Estimates, from a fitted model

For each compound: ML-estimated elastic modulus [GPa]; ML-estimated atomic volume [Å³]; ML-estimated thermal conductivity [W/(m K)]
Hf0.1Sc0.9 | 82, 25, 9
TaICr2O8 | 206, 11.8, 3.5
Pt5PMg2 | 194, 14.9, 29
V2InC | 233, 13.3, 28
PNbCr2O8 | 200, 11.4, 4.1
Al6P | 104, 18.2, 34
Zr0.92Ta0.08C0.96 (Fm-3m) | 408, 13.1, 27
Ta0.33Fe0.2178Pd0.0022Al0.45 | 269, 14.7, 6.8
Mg5Nb4H10O20 | 147, 9.2, 2.2
HoAsS4 | 50, 23, 2.2
V0.9Nb0.1C0.876 | 440, 9.7, 25
Ta0.9Nb0.1C0.98 | 513, 11.0, 46
Fe3Si0.95Ge0.05 (Pm-3n) | 216, 11.4, 19
Ba0.42Sn1.3Ni4Sb10.7 (Im-3) | 111, 23, 13
GeAu5 | 57, 17.0, 31
Al0.8Co6.32W0.836P0.044 | 262, 11.6, 19